# Estimates from a network trained on simulations (not first-principles results)

| Compound | Space group | System | Functional | Remark | Result |
|---|---|---|---|---|---|
| Ti3Nb4C2N2 | P21/m | - | ML-DFT-r2SCAN | - | bulk modulus K 229 GPa |
| Mg2Cu5Zn | P4/mmm | - | ML-DFT-r2SCAN | - | bare plasma frequency ωpl 8.5 eV |
| La₃AlSr | I4mm | - | ML-DFT-r2SCAN | - | predicted band gap 0.0 eV |
| cubic TiW(100) [bcc (100)]/cubic RbF(100) Schottky contact, coincidence cell 2 | - | - | ML-r2SCAN+rVV10 with HSE06 band edges | this method failed a lab check | barrier height ΦBn 0.6 eV |
| monolayer PbI2 on Mo(111) | - | - | ML-r2SCAN+rVV10 | - | unrelaxed work of adhesion 0.7 J/m^2 |
| Sn₇Be₈HfAs₁₆ | I-4 | (105) facet | ML-DFT-r2SCAN | - | surface energy 0.9 J/m^2 |
| La₃₃Au₈N₃₀ | P-1 | (001) facet | an ML model of the study of adsorption in HSE06+D4 (starting from r2SCAN's structures) | - | ΔE_ads(OH) at the HSE06-D4 level -0.8 eV |
| YLuO₃ | Ibca | Lu_Y + Y_Lu antisite pair, charge: 0 | ML-DFT-r2SCAN | - | energy cost of swapping two nearby atoms 0.0 eV |
| Sn₂Ga₃IrLa₃ | P-62m | - | ML-DFT-r2SCAN | - | predicted band gap 0.0 eV |
| Al3Tc2Mo | P-4c2 | Al and Tc on each other's sites, charge: 0 | ML-DFT-r2SCAN | - | energy cost of swapping two nearby atoms 0.6 eV |
| CuAu(101)/NaTaO₃(120) interface | - | - | ML-r2SCAN+rVV10 | this method failed a lab check | work of separation 0.6 J/m^2 |
| U₂Np₂H₂O₁₁ | C2/m | (010) facet, from the bulk band edges | ML-DFT-HSE06 | - | E_vac − E_VBM 6.7 eV |
| InScSiO₅ | Pnma | (010) facet | ML-DFT-r2SCAN | - | E_vac − E_VBM 7.7 eV |
| Se₁₈H₁₄N₄ | P-1 | - | ML-DFT-HSE06 | - | predicted band gap 1.8 eV |
| Zn | Fm-3m | dilute Cu solute | ML-DFT-r2SCAN | - | solution enthalpy referenced to the pure solute element 0.1 eV |
| IrMo/a-ZrO₂ | - | - | ML-DFT-r2SCAN | a learned potential made the glass | unrelaxed W_sep 3.0 J/m^2 |
| Si6P | R-3m | (10-11) surface | ML-r2SCAN+rVV10 | - | E_vac − E_VBM 5.1 eV |
| Al₂Ba₂SiO₇ | Cmm2 | - | ML-DD-RSH-CAM with spin-orbit coupling | - | predicted band gap 8.0 eV |
| La6Ag2SbMo | C2/m | - | ML-DFT-r2SCAN | - | bare plasma frequency ωpl 2.0 eV |
| MgAg₅Ca | P312 | (0001) facet | ML-DFT-r2SCAN | - | surface energy 0.8 J/m^2 |
| Al₃FeRu₃Ge₂ | P-62m | - | ML-DFT-r2SCAN | - | predicted band gap 0.0 eV |
| InP/AlAs on In0.75Al0.25P(001) | - | - | ML-HSE06+SOC | this method failed a lab check | conduction-band offset (AlAs minus InP) 0.3 eV |
| C₃₂H₃₄N₄O₁₀ | P-1 | - | ML-r2SCAN+rVV10 | - | CBM effective mass 8 m₀ |
| ThP₂O₇ | Pca2₁ | - | ML-r2SCAN+U | - | hole effective mass 9 m₀ |
| CuPbF₆ | P-1 | - | ML-r2SCAN+U+rVV10 | - | bulk modulus K 35 GPa |
| Sn₃LaKSe₅ | R3m | neutral vacant Se site (VSe), Se-rich | ML-DFT-HSE06 | - | formation energy 2.8 eV |
| Sb₂Te₂S | R-3m | (0001) facet, from the bulk band edges | ML-DFT-HSE06 | - | E_vac − E_VBM 4.7 eV |
| IrGaFe₂O₆ | R3 | - | ML-r2SCAN+U | - | hole effective mass 5 m₀ |
| Zr3CuAsRhO7 | P-421m | neutral O vacancy, O-rich | ML-DFT-r2SCAN | - | formation energy 3.9 eV |
| K2CeSbO4 | P2/m | - | ML-r2SCAN+rVV10 | - | formation energy per atom -2.3 eV per atom |
| PrOBr | P4/nmm | - | ML-DFT-r2SCAN | without LO-TO splitting | highest-frequency Γ mode without LO–TO splitting 485 cm^-1 |
| zircon-type ZrSiO₄(100) on top of chalcopyrite MgGeP₂(110) | - | - | ML-r2SCAN+rVV10 with HSE06 band edges | - | valence-band offset (ZrSiO₄ minus MgGeP₂) -3.7 eV |